Estimates for ideal, clean interfaces

Formula  Functional  Remark  Result
P-6m2 ZrTe(10-11) on I4/mcm W5Si3(100)  surrogate r2SCAN+rVV10  -  separation work 2.5 J m⁻²
bcc Ta(100) on top of monoclinic NbSe3(001)  surrogate r2SCAN+rVV10  -  separation work 3.18 J m⁻²
orthorhombic YGe(001) on top of tetragonal Sr2Nb5O9(001)  surrogate r2SCAN+rVV10  -  separation work 1.37 J m⁻²
orthorhombic Nb3B4(001) on top of trigonal SiO2(10-10)  surrogate r2SCAN+rVV10  this method failed a lab check: work of separation  separation work 3.4 J m⁻²
P63/mmc Lu(10-11) on C2/c ZnSiO3(110)  surrogate r2SCAN+rVV10  this method failed a lab check: work of separation  separation work 2.91 J m⁻²
MoO2(−101) (tugarinovite type) covered by Al(001)  surrogate r2SCAN+rVV10  this method has passed no lab check, and failed one on pairs that react  ideal work of separation (W_sep) 2.77 J m⁻²
R-3m PdCoO2(01-15) on Fd-3m ZrMo2(111)  surrogate r2SCAN+rVV10  -  separation work 4.64 J m⁻²
C2/m CoGe(100) on Pm-3m YZn(110)  surrogate r2SCAN+rVV10  -  separation work 3.58 J m⁻²
Ccce AuSn4(001) on R-3m LaCuO2(11-20)  surrogate r2SCAN+rVV10  this method failed a lab check: work of separation  separation work 0.73 J m⁻²
P6/mmm AlB2(10-12) on Fm-3m Na2Te(110)  surrogate r2SCAN+rVV10  this method failed a lab check: work of separation  separation work 0.77 J m⁻²
cubic Fe(110) on top of monoclinic HfZrO4(10-2) [ferroelectric hafnia (210)]  surrogate r2SCAN+rVV10  this method failed a lab check: work of separation  separation work 1.54 J m⁻²
tetragonal Ta2B(001) on top of cubic NbC(100)  surrogate r2SCAN+rVV10  -  separation work 3.94 J m⁻²
rhombohedral PtTe(0001) on top of TaN(11-20) [P-6m2]  surrogate r2SCAN+rVV10  -  separation work 1.66 J m⁻²
C15 MgCu2(100) on top of cubic NiMnSb(111)  surrogate r2SCAN+rVV10  -  separation work 2.79 J m⁻²
bcc Cr(110) on top of hexagonal TaSi2(10-10)  surrogate r2SCAN+rVV10  -  separation work 3.88 J m⁻²
cubic Co2MnGa(100) on top of orthorhombic SrSnO3(101)  surrogate r2SCAN+rVV10  this method failed a lab check: work of separation  separation work 2.69 J m⁻²